Estimated by a model fitted to DFT

{"compound": "4H-SiC", "system": "titanium replacing silicon neighboring an interstitial beryllium atom", "method": "surrogate HSE06", "binding energy for Ti_Si⁰ + Beᵢ⁺² ⇌ (Ti_Si-Beᵢ)⁺² (isolated defects minus complex) [eV]": 0.77}
{"compound": "monoclinic HfO₂", "space_group": "P2₁/c, monoclinic", "system": "interstitial iron atom neighboring an interstitial manganese atom", "method": "surrogate HSE06", "binding energy for Feᵢ⁺³ + Mnᵢ⁺³ ⇌ (Feᵢ-Mnᵢ)⁺⁶ (isolated defects minus complex) [eV]": -1.47}
{"compound": "corundum (Al₂O₃)", "system": "fluorine replacing oxygen neighboring a native oxygen interstitial", "method": "estimated HSE06", "remark": "shallow levels aren't counted", "(+1/-1) defect level above the top of the valence band [eV]": 3.33}